Surrogate-model predictions

At the ML-predicted hybrid DFT (HSE06) level, a pair made of a vanadium interstitial defect and carbon at the oxygen position in α-quartz silicon dioxide (remark: shallow levels aren't counted) shows an E(+1/+2) - E_VBM of 1.54 eV.
At the estimated hybrid DFT (HSE06) level, a pair made of a copper interstitial defect and lanthanum at the gallium position in gallium(III) antimonide shows an Eb (Fermi level at the conduction band minimum, energy cost of separating the pair) of 0.14 eV.
At the ML-estimated hybrid DFT (HSE06) level, In on Hf's site next to a vacancy of Hf in HfO2 (Pca21) shows an Eb ((In(Hf)–V(Hf))⁻³ from In(Hf)⁻¹ + V(Hf)⁻², energy cost of separating the pair) of -0.06 eV.
According to estimated hybrid DFT (HSE06), a pair made of gallium at the silicon position and chlorine at the carbon position in 3C-carborundum (F-43m) has an Eb (neutral defects, energy cost of separating the pair) of 3.34 eV.
At the ML-hybrid DFT (HSE06) level, C on N's site next to Mn on Si's site in β-Si3N4 (P63/m) (remark: shallow levels aren't counted) shows an E(-2/-1) - E_VBM of 3.29 eV.
According to surrogate hybrid DFT (HSE06), a pair made of oxygen at the phosphorus position and manganese at the indium position in indium(III) phosphide has an Eb (neutral defects, energy cost of separating the pair) of 1.44 eV.
According to estimated hybrid DFT (HSE06), Be on Ga's site next to Si on P's site in zinc-blende GaP (F-43m) has an Eb ((Be(Ga)–Si(P))⁻² from Be(Ga)⁻¹ + Si(P)⁻¹, energy cost of separating the pair) of -0.53 eV.
According to surrogate hybrid DFT (HSE06), a pair made of zirconium at the gallium position and copper at the gallium position in beta-gallia has an Eb ((Cu(Ga)–Zr(Ga))⁰ from Cu(Ga)⁻¹ + Zr(Ga)⁺¹, energy cost of separating the pair) of 0.59 eV.
At the surrogate hybrid DFT (HSE06) level, a pair made of a lithium interstitial defect and a copper interstitial defect in zinc(II) oxide shows an Eb ((Cu(i)–Li(i))⁺² from Cu(i)⁺¹ + Li(i)⁺¹, energy cost of separating the pair) of -0.27 eV.
According to ML-DFT (r2SCAN), silicon-vacancy-assisted migration of silicon-site calcium in elemental silicon (q = -1) has a migration barrier of 2.54 eV.
At the ML-estimated hybrid DFT (HSE06) level, interstitial Be next to interstitial Cu in α-Al2O3 (R-3c) shows an Eb (neutral defects, energy cost of separating the pair) of 1.16 eV.
At the ML-hybrid DFT (HSE06) level, a pair made of an iron interstitial defect and calcium at the indium position in bixbyite indium sesquioxide (Ia-3) shows an Eb (Fermi level at the host's own trapped hole's level, energy cost of separating the pair) of 0.97 eV.
According to ML-predicted hybrid DFT (HSE06), a pair made of a manganese interstitial defect and a hydrogen interstitial defect in m-zirconium oxide (remark: shallow levels aren't counted) has an E(+3/+4) - E_VBM of 1.82 eV.
According to estimated hybrid DFT (HSE06), interstitial vanadium diffusion in rhombohedral lanthanum aluminum oxide (q = 0) has a migration barrier of 1.57 eV.
At the surrogate hybrid DFT (HSE06) level, a pair made of a sodium interstitial defect and magnesium at the yttrium position in C-type yttrium(III) oxide shows an Eb (Fermi level at the conduction band minimum, energy cost of separating the pair) of 0.33 eV.